Surrogate-model predictions

[estimated r²SCAN+rVV10] cubic ZnS(110) on a β-Ag₂MoO₄(110) substrate: work of separation = 0.9 J/m2
[estimated r²SCAN+rVV10] cubic LaS(100) on a fcc Th(111) substrate: work of separation = 1.4 J/m2
[estimated r²SCAN+rVV10] marcasite-type NiSb₂(010) on a rock-salt InTe(111) substrate: work of separation = 0.9 J/m2
[estimated r²SCAN+rVV10] hexagonal ScB₂(0001) on a cubic PbS(111) substrate (remark: this method failed a lab check: work of separation): work of separation = 2.7 J/m2
[estimated r²SCAN+rVV10] Pt(111) on Ga2O3(0001) (corundum structure) (remark: this method failed a lab check: a work of adhesion's change between two substrates): work of separation = 1.2 J/m2
[estimated r²SCAN+rVV10] P-3m1 PtSe2(0001) on P3121 IrGe4(0001): work of separation = 1 J/m2
[estimated r²SCAN+rVV10] tetragonal FeNi(101) on a rhombohedral PdCoO₂(011̄5) substrate: work of separation = 3.2 J/m2
[estimated r²SCAN+rVV10] orthorhombic Sn₂S₃(101) on a monoclinic HfSe₃(001) substrate: work of separation = 0.2 J/m2